Estimated by a model fitted to DFT

Q: What does surrogate HSE06 give for a complex of substitutional S on the O site and C at an interstitial site at nearest-neighbour separation in hexagonal GeO2 (remark: shallow levels aren't counted)?
A: The energy of the +2/+1 transition below the conduction band bottom is 2.37 eV.